Estimates for ideal, clean interfaces

Task: estimate the ML-estimated r²SCAN+rVV10 result for I4/mmm Y2BiO2(001) on Fm-3m CoSi2(111).
Answer: W_sep 2.72 J m-2